# Properties predicted by machine learning

Crystal; Method; Remark; Formation energy per atom [eV atom⁻¹]
melt-quenched amorphous (In2O3)0.471(HfO2)0.265(ZnO)0.265; ML-r²SCAN+rVV10; a learned potential made the glass; -2.15
melt-quenched amorphous Si0.78B0.14Ca0.08O1.586N0.176; ML-r²SCAN+rVV10; a learned potential made the glass; -2.71
amorphous Ba49Al45Ta6 oxide; ML-r²SCAN+rVV10; a learned potential made the glass; -3.22
amorphous Si67B16N14H3 at 2.643 g/cm³; ML-r²SCAN+rVV10; a learned potential made the glass; 0.04
amorphous Ti32Ge19Te35Se14; ML-r²SCAN+rVV10; a learned potential made the glass; -0.44
amorphous Sn59Ga25Zn16 oxide; ML-r²SCAN+rVV10; a learned potential made the glass; -1.78
amorphous Co69B29W2; ML-DFT (r2SCAN); a learned potential made the glass; 0.00
melt-quenched amorphous Pb9Ge26Se65 (at.%); ML-r²SCAN+rVV10; a learned potential made the glass; -0.21
amorphous Hf74Zr22Al4 oxynitride with 38% N; ML-r²SCAN+rVV10; a learned potential made the glass; -2.90
amorphous La49Hf37Al14 oxide; ML-r²SCAN+rVV10; a learned potential made the glass; -3.70
a-Zr29Ni25Co7Si39 (at.%); ML-DFT (r2SCAN); a learned potential made the glass; -0.62
amorphous Zn39Ge33W28 oxide; ML-r²SCAN+rVV10; a learned potential made the glass; -1.89
melt-quenched amorphous Y27Ag4Ge26Se43 (at.%); ML-r²SCAN+rVV10; a learned potential made the glass; -1.00
melt-quenched amorphous (HfO2)0.533(Ga2O3)0.212(SnO2)0.255; ML-r²SCAN+rVV10; a learned potential made the glass; -2.72
amorphous Si90Al10 oxynitride with 45% N; ML-r²SCAN+rVV10; a learned potential made the glass; -2.02
melt-quenched amorphous Si23Sb8Te17S52 (at.%); ML-r²SCAN+rVV10; a learned potential made the glass; -0.43
melt-quenched amorphous Al0.45Si0.41Zr0.09B0.05O0.786N0.643; ML-r²SCAN+rVV10; a learned potential made the glass; -2.21
amorphous Sb47Te23Se30; ML-r²SCAN+rVV10; a learned potential made the glass; -0.06
melt-quenched amorphous (HfO2)0.405(Al2O3)0.183(SiO2)0.288(Sc2O3)0.124; ML-r²SCAN+rVV10; a learned potential made the glass; -3.42
a-Ca81Zr14Fe5 (at.%); ML-DFT (r2SCAN); a learned potential made the glass; 0.14
melt-quenched amorphous Hf0.71Sc0.18Al0.11O0.742N0.742; ML-r²SCAN+rVV10; a learned potential made the glass; -2.67
amorphous Fe43B57; ML-DFT (r2SCAN); a learned potential made the glass; 0.00
melt-quenched amorphous (In2O3)0.37(SiO2)0.329(SnO2)0.301; ML-r²SCAN+rVV10; a learned potential made the glass; -2.07
melt-quenched amorphous Si11C79N10 (at.%, mass density 2.312 g cm⁻³); ML-r²SCAN+rVV10; a learned potential made the glass; 0.38
melt-quenched amorphous Si0.68La0.18Ba0.14O0.641N0.753; ML-r²SCAN+rVV10; a learned potential made the glass; -2.13
amorphous Fe52Co23Ta19Nb6; ML-DFT (r2SCAN); a learned potential made the glass; 0.10
melt-quenched amorphous Sc47Sb32Te21 (at.%); ML-r²SCAN+rVV10; a learned potential made the glass; -0.81
melt-quenched amorphous (Al2O3)0.681(SrO)0.185(ZrO2)0.134; ML-r²SCAN+rVV10; a learned potential made the glass; -3.28
melt-quenched amorphous (ZrO2)0.765(P2O5)0.198(Al2O3)0.037; ML-r²SCAN+rVV10; a learned potential made the glass; -3.25
amorphous Mo52Sr27Ca21 oxide; ML-r²SCAN+rVV10; a learned potential made the glass; -2.79
melt-quenched amorphous Ga31Se69 (at.%); ML-r²SCAN+rVV10; a learned potential made the glass; -0.42
amorphous W61Si12Sc27; ML-DFT (r2SCAN); a learned potential made the glass; 0.13